Surrogate-model predictions

compound	functional	remark	interfacial work of separation [J/m^2]
LaSn3 (111)/CoAl (111) interface	ML-predicted r2SCAN+rVV10	-	3.15
TaO2 (110)/YSe (100) interface	ML-predicted r2SCAN+rVV10	-	1.41
Na2Se (111)/orthorhombic CaSnO3 (010) interface	ML-predicted r2SCAN+rVV10	-	1.11
Y3Ge5 (001)/HfIr3 (100) interface	ML-predicted r2SCAN+rVV10	-	5.56
Pm-3m PdCu3(100) on P63/mmc MoTe2(0001)	ML-predicted r2SCAN+rVV10	this method failed a lab check: work of separation	1.23
P63/mmc Co(0001) on R-3m CaCN2(01-12)	ML-predicted r2SCAN+rVV10	this method failed a lab check: work of separation	0.73
Pd4Se (110)/PtSi (101) interface	ML-predicted r2SCAN+rVV10	-	3.68
LuMg (100)/TiAl (001) interface	ML-predicted r2SCAN+rVV10	-	2.84